compound & method & remark & rigid work of separation [J m⁻²] \\
\hline
RuTa/amorphous HfO2, with 2 O/nm² at the interface & ML-DFT-r2SCAN & a learned potential made the glass & 3.31 \\
CoW/amorphous SiO2 & ML-DFT-r2SCAN & a learned potential made the glass & 1.41 \\